Formula; Theory; Remark; Static dielectric constant
glassy ZnO–ZrO2 (93 mol% ZnO, 7 mol% ZrO2); ML-DFT (r2SCAN); a learned potential made the glass; 13.3
glassy Hf0.47B0.4Sn0.13O0.83N0.65; ML-DFT (r2SCAN); a learned potential made the glass; 16.2
glassy GeO2–Ta2O5–Al2O3 (70.1 mol% GeO2, 24.7 mol% Ta2O5, 5.2 mol% Al2O3); ML-DFT (r2SCAN); a learned potential made the glass; 9.9
amorphous Nb60Hf40 oxide; ML-DFT (r2SCAN); a learned potential made the glass; 20.4
glassy ZrO2–La2O3–TiO2 (65 mol% ZrO2, 25 mol% La2O3, 10 mol% TiO2); ML-DFT (r2SCAN); a learned potential made the glass; 24.3
amorphous Y54Sc22La15Zr9 oxide; ML-DFT (r2SCAN); a learned potential made the glass; 20.6
amorphous Cr61Ti32Ba7 oxide; ML-DFT (r2SCAN); a learned potential made the glass; 16.4
amorphous Al52Si26K22 oxide; ML-DFT (r2SCAN); a learned potential made the glass; 6.44
amorphous Si61Ge9Se30; ML-DFT (r2SCAN); a learned potential made the glass; 11.7
glassy GeO2–SnO2–Ga2O3 (45.6 mol% GeO2, 43.3 mol% SnO2, 11.1 mol% Ga2O3); ML-DFT (r2SCAN); a learned potential made the glass; 11.1
glassy SiO2–Y2O3–MgO (78.2 mol% SiO2, 14.9 mol% Y2O3, 6.9 mol% MgO); ML-DFT (r2SCAN); a learned potential made the glass; 7.44
glassy La6Ta4Se90 (at.%); ML-DFT (r2SCAN); a learned potential made the glass; 11.0
glassy In48Ta13Te39 (at.%); ML-DFT (r2SCAN); a learned potential made the glass; 27.6
glassy Ta31Sb22S47 (at.%); ML-DFT (r2SCAN); a learned potential made the glass; 20.8
amorphous Hf57Ga43 oxide; ML-DFT (r2SCAN); a learned potential made the glass; 15.7
amorphous Al56Fe30Zr14 oxynitride with 40% N; ML-DFT (r2SCAN); a learned potential made the glass; 14.0
glassy ZrO2–HfO2–Sc2O3 (51.6 mol% ZrO2, 43.2 mol% HfO2, 5.3 mol% Sc2O3); ML-DFT (r2SCAN); a learned potential made the glass; 21.7
glassy Al2O3–HfO2–ZrO2 (22.7 mol% Al2O3, 41.7 mol% HfO2, 35.6 mol% ZrO2); ML-DFT (r2SCAN); a learned potential made the glass; 16.8
amorphous Cu40Si31Zr29 oxide; ML-DFT (r2SCAN); a learned potential made the glass; 11.9
glassy HfO2–Ta2O5–BaO (71.8 mol% HfO2, 17.6 mol% Ta2O5, 10.6 mol% BaO); ML-DFT (r2SCAN); a learned potential made the glass; 18.0
glassy Al2O3–MgO–SiO2 (31.6 mol% Al2O3, 52.6 mol% MgO, 15.8 mol% SiO2); ML-DFT (r2SCAN); a learned potential made the glass; 8.4
glassy Ga2O3-ZnO-In2O3 (molar ratio 46.2:48.5:5.3); ML-DFT (r2SCAN); a learned potential made the glass; 12.1
amorphous In7Ge19Se74; ML-DFT (r2SCAN); a learned potential made the glass; 9.5
glassy Mg32In9Te59 (at.%); ML-DFT (r2SCAN); a learned potential made the glass; 15.1
glassy Nb2O5–La2O3–Ta2O5 (57 mol% Nb2O5, 23 mol% La2O3, 20 mol% Ta2O5); ML-DFT (r2SCAN); a learned potential made the glass; 21.7
glassy HfO2–Ta2O5–ZrO2 (85.7 mol% HfO2, 9.9 mol% Ta2O5, 4.4 mol% ZrO2); ML-DFT (r2SCAN); a learned potential made the glass; 19.5
amorphous Zn10Sb75Te15; ML-DFT (r2SCAN); a learned potential made the glass; 38.5
glassy HfO2–Lu2O3–Al2O3–ZrO2 (82.2 mol% HfO2, 5.6 mol% Lu2O3, 5.6 mol% Al2O3, 6.7 mol% ZrO2); ML-DFT (r2SCAN); a learned potential made the glass; 18.1
amorphous Si43As22Ag7Se28; ML-DFT (r2SCAN); a learned potential made the glass; 14.0
glassy MgO–Al2O3–SiO2 (67.1 mol% MgO, 22 mol% Al2O3, 11 mol% SiO2); ML-DFT (r2SCAN); a learned potential made the glass; 8.9
glassy SiO2–B2O3–ZnO (78.5 mol% SiO2, 7.5 mol% B2O3, 14 mol% ZnO); ML-DFT (r2SCAN); a learned potential made the glass; 4.41
glassy SiO2–TiO2 (50 mol% SiO2, 50 mol% TiO2); ML-DFT (r2SCAN); a learned potential made the glass; 9.4